Within ML-DFT-r2SCAN, a (20-1)-oriented Hf2Mo2N3 surface (C2/m) is found to have a work function of 3.5 eV. Within ML-DFT-r2SCAN, the (110) surface of IrMg8 (Pm) is found to have a work function of 3.5 eV. a (101)-oriented Pt5Ge4 surface (P2_1/m) was studied in ML-DFT (LDA), where its work function equals 5.2 eV. Within ML-DFT-r2SCAN, a (001)-oriented RaMgSi surface (P4/nmm) is found to have a work function of 1.6 eV.